Machine-learning estimates, not calculations

According to ML-r2SCAN+rVV10, R-3 Mo3Te4(10-11) on Pm-3n Mo3Ge(100) has a work of separation of 2.4 J/m².
According to ML-r2SCAN+rVV10, YNi2 (111) covered by DyH2 (110) has a work of separation of 2.2 J/m².
At the ML-r2SCAN+rVV10 level, AlAs (110) covered by YPd3 (110) (remark: this method failed a lab check: work of separation) shows a work of separation of 2.4 J/m².
According to ML-r2SCAN+rVV10, ZnV2O6 (001) covered by Ir (111) (remark: this method failed a lab check: work of separation) has a work of separation of 1.3 J/m².
According to ML-r2SCAN+rVV10, CuZn(110) on TaN(11−20) (ε-TaN structure) (remark: this method has passed no lab check, and failed one on pairs that react) has a work of separation of 1.9 J/m².
According to ML-r2SCAN+rVV10, In (110) covered by Y5Ge3 (10-10) has a work of separation of 2.1 J/m².
According to ML-r2SCAN+rVV10, P6/mmm TiB2(0001) on Pmc21 InGaN2(100) [wurtzite (11-20)] (remark: this method failed a lab check: work of separation) has a work of separation of 4.6 J/m².
According to ML-r2SCAN+rVV10, Cu2ZnSnS4 (100) covered by ScPd3 (100) (remark: this method failed a lab check: work of separation) has a work of separation of 2.3 J/m².
According to ML-r2SCAN+rVV10, Cu2CdGeSe4 (001) covered by NdB3O6 (10-1) has a work of separation of 0.4 J/m².
At the ML-r2SCAN+rVV10 level, Re (0001) covered by Al (110) shows a work of separation of 3.6 J/m².
According to ML-r2SCAN+rVV10, Cs2SnCl6 (110) covered by Au (110) (remark: this method failed a lab check: work of separation) has a work of separation of 0.3 J/m².
According to ML-r2SCAN+rVV10, cubic ZrO2 (111) covered by CaO2H2 (0001) has a work of separation of 0.5 J/m².
According to ML-r2SCAN+rVV10, Al (100) covered by CrB (111) has a work of separation of 3.1 J/m².
According to ML-r2SCAN+rVV10, BaMg2Sb2 (0001) covered by PbF2 (111) has a work of separation of 0.9 J/m².
At the ML-r2SCAN+rVV10 level, AuSn (10-10) covered by Ti2Se (010) shows a work of separation of 2.2 J/m².
According to ML-r2SCAN+rVV10, Pm-3m TmIn3(110) on Im-3m W(100) has a work of separation of 3.4 J/m².